# Surrogate-model predictions (not first-principles results)

Q: What does ML-r2SCAN+U give for Ca2Th2TiIn2SnO12 (space group R-3, no. 148)?
A: The Debye temperature is 387 K.

Task: estimate the ML-r²SCAN result for lanthanum bismuth sulfide (La5BiS4) (space group Immm, no. 71).
Answer: Debye temperature 273 K

Q: What does ML-r2SCAN+U give for Ag3Ce2(CO3)4F (space group P63/mmc, no. 194)?
A: The Debye temperature is 324 K.

Task: estimate the ML-r²SCAN result for zinc manganese sulfide (ZnMnS3) (space group P-1, no. 2).
Answer: Debye temperature 293 K

Q: What does ML-r²SCAN give for intermetallic ScAgSn (space group P-62m, no. 189)?
A: The Debye temperature is 292 K.

Q: What does ML-r²SCAN give for intermetallic SrRh2Cu3 (space group P6/mmm, no. 191)?
A: The Debye temperature is 308 K.

Task: estimate the ML-r²SCAN result for intermetallic ThMg4Zn6Ru3 (space group P1, no. 1).
Answer: Debye temperature 314 K

Task: estimate the ML-r²SCAN result for intermetallic Sr2IrAl3Rh4 (space group P-4m2, no. 115).
Answer: Debye temperature 295 K

Q: What does ML-r²SCAN give for intermetallic Ti4NbNi3 (space group Pmmm, no. 47)?
A: The Debye temperature is 359 K.

Q: What does ML-r²SCAN give for gold ruthenium zinc silicide (AuRu2ZnSi) (space group P4/nmm, no. 129)?
A: The Debye temperature is 322 K.

Task: estimate the ML-r²SCAN result for V2Ge3As (space group P4/m, no. 83).
Answer: Debye temperature 501 K

Q: What does ML-r2SCAN+U give for silver nickel fluoride (Ag4Ni2F9) (space group C2/c, no. 15)?
A: The Debye temperature is 221 K.

Task: estimate the ML-r²SCAN result for intermetallic Ni2Pd (space group Fd-3m, no. 227).
Answer: Debye temperature 424 K

Q: What does ML-r2SCAN+rVV10 give for BiAsSe (space group Pnma, no. 62)?
A: The Debye temperature is 201 K.

Task: estimate the ML-r²SCAN result for TeRuSi2 (space group Pmc21, no. 26).
Answer: Debye temperature 396 K

Task: estimate the ML-r²SCAN result for intermetallic NiPt5Ga2 (space group Cmmm, no. 65).
Answer: Debye temperature 305 K

Q: What does ML-r²SCAN give for scandium ruthenium silicide (ScRu2Si2) (space group I4/mmm, no. 139)?
A: The Debye temperature is 449 K.

Q: What does ML-r2SCAN+rVV10 give for scandium bismuth arsenide (Sc6BiAs5) (space group C2/m, no. 12)?
A: The Debye temperature is 375 K.

Task: estimate the ML-r²SCAN result for intermetallic Pt8ZnAl2 (space group C2/m, no. 12).
Answer: Debye temperature 264 K

Task: estimate the ML-r2SCAN+rVV10 result for Rb8SnSb4 (space group Fd-3m).
Answer: Debye temperature 131 K

Q: What does ML-r²SCAN give for intermetallic Sc4NiCu3 (space group Pmmm, no. 47)?
A: The Debye temperature is 372 K.

Q: What does ML-r²SCAN give for Sr2Ca11Sn6Ir2Pd6 (space group C2/m, no. 12)?
A: The Debye temperature is 221 K.

Task: estimate the ML-r²SCAN result for Y5ScAgIr2 (space group Pnma).
Answer: Debye temperature 200 K

Task: estimate the ML-r²SCAN result for intermetallic CaZr2Zn9 (space group R-3m, no. 166).
Answer: Debye temperature 371 K